Machine-learned estimates follow: all values approximate what the named method would give, and none is a calculation or measurement. Some random noise has been added.

Property: defect-pair binding energy (all species neutral, positive for attraction); system: a pair of adjacent defects in Si2N2O (Cmc21) comprising the Ru_i defect and Be on the N sublattice; ML-estimated HSE06 value: 5.66 eV.
[ML-estimated HSE06] The pairing energy (isolated neutral defects minus neutral pair, positive if bound) for the 1NN complex of the In_Sn substitutional defect with one Si atom in place of a host Sn atom in SnO is 0.16 eV.
The predicted neutral-pair binding energy (positive when the pair is more stable than its separate neutral parts) for a complex of an adsorbed B atom and Ge on the W sublattice at nearest-neighbour separation in monolayer WS2, using ML-estimated HSE06, is about 4.5 eV.
The ML-estimated HSE06 defect-pair binding energy (all species neutral, positive for attraction) for an extra Ta atom between lattice sites next to an extra Al atom between lattice sites in Cu2O (Pn-3m) is 1.4 eV.
